Neural-network predictions:

Compound  Space group  Functional  Remark  Result
MoSi<sub>2</sub>(001)/LaTaO<sub>4</sub>(100) interface  -  ML-r²SCAN+rVV10  this method failed a lab check  work of interfacial separation 1.22 J m-2
(001) tetragonal Sr<sub>3</sub>Ca<sub>12</sub>Pd<sub>10</sub>Au<sub>5</sub> surface  P4/mmm, No. 123  ML-r²SCAN  -  vacuum work function 3.03 eV
CoAl(110) on a MgF<sub>2</sub>(101) substrate  -  ML-r²SCAN+rVV10 with HSE06 band edges  -  n-type SBH 3.13 eV
amorphous Si74Mg13Fe13 oxide  -  an ML model of a learned potential  -  dens. 2.42 g/cm^3
orthorhombic Rb<sub>3</sub>TlZn<sub>2</sub>Si<sub>2</sub>S<sub>8</sub>  P222, No. 16  ML-r²SCAN  -  r2SCAN electronic dielectric constant 4.20
LaAl0.25Y0.75O3/La0.5Bi0.5InO3 on Ba0.5Sr0.5TiO3(001)  -  an ML model of a dielectric-dependent hybrid+SOC  this method failed a lab check  valence band offset E<sub>v</sub>(LaAl<sub>0.25</sub>Y<sub>0.75</sub>O<sub>3</sub>) − E<sub>v</sub>(La<sub>0.5</sub>Bi<sub>0.5</sub>InO<sub>3</sub>) -0.77 eV
Ti in Au at 800 K  -  ML-r²SCAN  -  Gibbs energy of GB segregation -0.12 eV
TiFe<sub>2</sub> deposited on AlAs(110)  -  ML-r²SCAN  -  interfacial energy 1.97 J m-2